These calculated values have been blurred a little, so none is exact

| Crystal | Symmetry | System | Functional | Result |
|---|---|---|---|---|
| GaN (gallium nitride) | - | pair made of Mn replacing Ga and Be replacing Ga | approximate HSE06 | complex binding energy for Be_{Ga}⁻¹ + Mn_{Ga}⁻¹ → (Be_{Ga}-Mn_{Ga})⁻² (isolated defects minus complex) -0.47 eV |
| diamond-cubic Ge | Fd-3m | Ga on Ge's site next to Ga on Ge's site | approximate HSE06 | complex binding energy for E_F at midgap (isolated defects minus complex) -0.47 eV |
| BN | P6₃/mmc | diffusion of the As_{N}-V_{N} complex, hexagonal, q=+1 | approximate HSE06 | E_mig within the (0 0 1) plane 5.2 eV |
| monoclinic HfO2 | P21/c | N on O's site next to Sr on Hf's site | approximate HSE06 | complex binding energy for N_{O}⁻¹ + Sr_{Hf}⁻² → (N_{O}-Sr_{Hf})⁻³ (isolated defects minus complex) -0.42 eV |